ML estimates for real and hypothetical materials (not first-principles results)

bilayer ZnPSe3; ML-r²SCAN+rVV10 (remark: this method failed a lab check); work of separation 0.260 J/m²